Calculated results with some random noise added

When an interstitial H atom paired with Re at the W position (H(i)–Re(W)) in 2H-tungsten(IV) selenide is calculated with approximate hybrid DFT (HSE06) (remark: the donor level of Re_W is probably too deep), the binding energy (positive if they attract) (Re_W(0) + H_i(+1) → Re_W–H_i(+1)) is -0.09 eV.
We ran approximate hybrid DFT (HSE06) on N on O's site next to Ti on Zr's site in monoclinic ZrO2 (P21/c) (remark: the host may rearrange around N_O(+3)) and found that its binding energy (positive if they attract) (N_O(+3) + Ti_Zr(0) → N_O–Ti_Zr(+3)) is 1.23 eV.
When Nb at the W position paired with C at the S position (Nb(W)–C(S)) in 2H-tungsten(IV) sulfide (P63/mmc) is calculated with approximate hybrid DFT (HSE06), the binding energy (positive if they attract) (C_S(-1) + Nb_W(-1) → C_S–Nb_W(-2)) is -0.58 eV.
We ran approximate hybrid DFT (HSE06) on Al on Ge's site next to a vacancy of O in rutile GeO2 (P42/mnm) and found that its binding energy (positive if they attract) (Fermi level at the conduction band's bottom) is 0.07 eV.
When an interstitial F atom paired with Si at the Ga position (F(i)–Si(Ga)) in wurtzite gallium mononitride is calculated with approximate hybrid DFT (HSE06) (remark: Si_Ga–F_i(+2) can rearrange into a lower defect; F_i can rearrange into a lower defect), the binding energy (positive if they attract) (Si_Ga(+1) + F_i(+1) → Si_Ga–F_i(+2)) is -0.56 eV.
We ran approximate hybrid DFT (HSE06) on Zr at the Ga position paired with Ca at the Ga position (Zr(Ga)–Ca(Ga)) in β-gallia and found that its binding energy (positive if they attract) (Fermi level at the conduction band's bottom) is 0.66 eV.
We ran approximate hybrid DFT (HSE06) on Mg at the Al position paired with Ga at the Al position (Mg(Al)–Ga(Al)) in alpha-aluminium oxide (remark: some electrons of Ga_Al–Mg_Al(-3) may be the host's own; some electrons of Ga_Al(-2) may be the host's own) and found that its binding energy (positive if they attract) (Ga_Al(-2) + Mg_Al(-1) → Ga_Al–Mg_Al(-3)) is -0.35 eV.
We ran approximate hybrid DFT (HSE06) on N at the O position paired with La at the Zr position (N(O)–La(Zr)) in ordered Hf0.5Zr0.5O2 (Pc) (an ordered alloy) (remark: the host may rearrange around La_Zr–N_O(+6); La_Zr–N_O(+6) may not be converged; the host may rearrange around La_Zr(+1); the host may rearrange around N_O(+5); N_O(+5) may not be converged) and found that its binding energy (positive if they attract) (La_Zr(+1) + N_O(+5) → La_Zr–N_O(+6)) is 1.69 eV.
We ran approximate hybrid DFT (HSE06) on a C-on-Si antisite defect paired with a C-on-Si antisite defect (C(Si)–C(Si)) in 4H-carborundum and found that its binding energy (positive if they attract) (C_Si(0) + C_Si(0) → C_Si–C_Si(0)) is 0.03 eV.
When As on Te's site next to Cl on Te's site in zinc-blende CdTe (F-43m) is calculated with approximate hybrid DFT (HSE06) (remark: the host may rearrange around As_Te–Cl_Te(+2); the host may rearrange around As_Te(+1)), the binding energy (positive if they attract) (Fermi level at the valence band's top) is -0.04 eV.
When an interstitial F atom paired with substitutional As (F(i)–As(Ge)) in diamond-cubic germanium (Fd-3m) is calculated with approximate hybrid DFT (HSE06), the binding energy (positive if they attract) (Fermi level at mid-gap) is -0.21 eV.
We ran approximate hybrid DFT (HSE06) on substitutional Te paired with substitutional In (Te(Si)–In(Si)) in diamond cubic elemental silicon and found that its binding energy (positive if they attract) (Fermi level at the conduction band's bottom) is 0.92 eV.
When N on O's site next to a vacancy of O in Si2N2O (Cmc21) is calculated with approximate hybrid DFT (HSE06), the binding energy (positive if they attract) (N_O(-1) + v_O(0) → N_O–v_O(-1)) is -0.47 eV.
When an interstitial H atom paired with N at the O position (H(i)–N(O)) in cubic indium sesquioxide is calculated with approximate hybrid DFT (HSE06), the binding energy (positive if they attract) (N_O(+2) + H_i(+1) → N_O–H_i(+3)) is -0.34 eV.
We ran approximate hybrid DFT (HSE06) on F on O's site next to a vacancy of O in wurtzite ZnO (P63mc) and found that its binding energy (positive if they attract) (F_O(+1) + v_O(+2) → F_O–v_O(+3)) is -0.7 eV.
We ran approximate hybrid DFT (HSE06) on Sc at the Mg position paired with Na at the Mg position (Sc(Mg)–Na(Mg)) in rock-salt magnesium monoxide and found that its binding energy (positive if they attract) (Na_Mg(-1) + Sc_Mg(+1) → Na_Mg–Sc_Mg(0)) is 0.66 eV.